Machine-learning estimates, not calculations

With ML-estimated HSE, we obtain for the complex formed by an interstitial vanadium atom and an interstitial chromium atom in 2H-aluminum nitride (remark: shallow levels aren't counted) a charge-state transition level (4+/3+) referenced to the VBM of 1.07 eV.
Calculations on the sodium–tungsten complex (Na<sub>i</sub>–W<sub>Hf</sub>) in polar orthorhombic hafnium dioxide in Pca2<sub>1</sub> with ML-predicted HSE (remark: shallow levels aren't counted) yield a charge-state transition level (3-/5-) referenced to the VBM of 5.67 eV.
With surrogate HSE, we obtain for the lithium–yttrium complex (Li<sub>i</sub>–Y<sub>Sn</sub>) in rutile stannic oxide in P4<sub>2</sub>/mnm (remark: shallow levels aren't counted) a charge-state transition level (1+/0) referenced to the VBM of 0.41 eV.
Calculations on the vacancy–aluminum complex (VZr–AlHf) in ordered Hf<sub>0.5</sub>Zr<sub>0.5</sub>O<sub>2</sub> in Pc (ordered alloy) with ML-HSE (remark: shallow levels aren't counted) yield a charge-state transition level (1-/3-) referenced to the VBM of 1.87 eV.